Machine-learning estimates, not calculations

Compound	Symmetry	System	Functional	Migration barrier [eV]
zircon-type HfSiO4	No. 141	diffusion of the I_O-Va_O complex, triply positive	ML-estimated r2SCAN	3.38
3C-SiC	No. 216	migration of the N interstitial, triply positive	estimated r2SCAN	2.55
tetragonal SnO	No. 129	migration of the Sb interstitial, triply positive	ML-r2SCAN	1.13
ordered ferroelectric HfZrO4	No. 7	migration of the Mn interstitial, net charge +4	ML-estimated r2SCAN	2.34
MoS2	P63/mmc	Ba migration by the interstitial mechanism, bulk 2H, charge +2	ML-HSE06	1.41
fluorite-type NiSi2	No. 225	diffusion of the Lu_Ni-Va_Ni complex	estimated r2SCAN	3.46
rock salt MgO	No. 225	migration of the Au interstitial, triply positive	estimated r2SCAN	1.93
rhombohedral LiTaO3	No. 161	migration of the Pt interstitial, net charge +4	ML-predicted HSE06	3.3
rhombohedral LaAlO3	No. 167	migration of the Ga interstitial, triply positive	surrogate r2SCAN	0.93
AlAs	F-43m	P migration by the interstitial mechanism, zinc-blende, charge -1	ML-r2SCAN	0.93
zinc blende ZnSe	No. 216	diffusion of the Ge_Zn-Va_Zn complex, doubly negative	estimated r2SCAN	1.61
α-quartz GeO2	No. 152	migration of the B interstitial, singly positive	ML-estimated r2SCAN	1.69
anatase TiO2	No. 141	diffusion of the As_O-Va_O complex, singly positive	ML-estimated HSE06	2.19
ordered zinc blende InGaAs2	No. 115	migration of the Mo interstitial, net charge +4	surrogate HSE06	1.47
bulk 2H-WS2	No. 194	migration of the Zr interstitial, net charge +4	surrogate r2SCAN	1.55
zircon-type ZrSiO4	No. 141	migration of the Sb interstitial, net charge 0	estimated r2SCAN	0.39
rhombohedral YOF	No. 166	migration of the Hf interstitial, doubly positive	surrogate r2SCAN	1.81
AlN	P63mc	C migration by the vacancy mechanism, wurtzite, on Al's site, paired with a vacancy of Al, charge -2	ML-HSE06	2.97
ZrO2	P42/nmc	C migration by the interstitial mechanism, tetragonal, charge -2	ML-estimated r2SCAN	1.51
zinc blende BAs	No. 216	diffusion of the Ag_B-Va_B complex, singly negative	ML-predicted r2SCAN	3.63
wurtzite ZnO	No. 186	migration of the Mo interstitial, triply positive	estimated HSE06	1.33
C	Fd-3m	Re migration by the vacancy mechanism, diamond-cubic, on C's site, paired with a vacancy of C, charge -1	ML-predicted r2SCAN	8.08
tetragonal SrTiO3	No. 140	migration of the W interstitial, net charge +4	estimated r2SCAN	2.73
monoclinic HfO2	No. 14	diffusion of the I_O-Va_O complex, singly positive	ML-predicted r2SCAN	3.2